# Estimates from a network trained on simulations for materials that may not exist (not calculations)

ML-DFT-HSE06 run on rhombohedral NaRhO2 (01-12) surface (space group R-3m, no. 166), from the bulk band edges finished: E_vac − E_VBM = 4.7 eV
ML-HSE06 with spin–orbit coupling run on GaP0.5625As0.4375/Ga0.6875In0.3125As interface on Ge(110) (remark: this method failed a lab check) finished: valence band offset Ev(first layer) − Ev(second layer) = -0.4 eV